Surrogate-model predictions

| crystal | symmetry | system | theory | pairing energy for Fermi level at the conduction band minimum (energy released on pairing) [eV] |
|---|---|---|---|---|
| monoclinic HfO2 | No. 14 | interstitial vanadium neighboring a substitutional Li impurity at the Hf site | ML-predicted HSE06 | -0.04 |